Machine-learning estimates, not calculations

Task: estimate the ML-estimated r2SCAN+rVV10 result for trigonal Li₂ZrF₆(101̄0) deposited on orthorhombic SrSi₆N₈(100).
Answer: work of separation 1.71 J/m²

Q: What does ML-estimated r2SCAN+rVV10 give for rutile-type RuO₂(101) deposited on TiAl3-type NbGa₃(001)?
A: The work of separation is 2.53 J/m².